Estimates, from a fitted model

Columns: ML-estimated band gap [eV]; ML-estimated Debye temperature θ_D [kelvins]; ML-estimated bulk modulus [GPa]; ML-estimated mean atomic volume [Å³]
Sc4Y2O9: 5.75, 619, 170, 12.42
Cu0.96Ag0.04Cl2: 2.12, 182, 17, 22.0
Tl2Zn2SnS4: 1.95, 193, 31, 24.0
Cu2ZnSn0.6Si0.4S4: 1.89, 324, 80, 19.23
Ba0.02Tl1.98CdSnS4: 1.96, 164, 26, 25.8
CsSn0.32Pb0.68I3: 1.40, 112, 14, 46.5
C0.6Mg2Si0.4: 1.03, 677, 75, 16.77
Cu0.612Ag0.068Ga0.64Ge0.35S2: 2.33, 317, 65, 19.78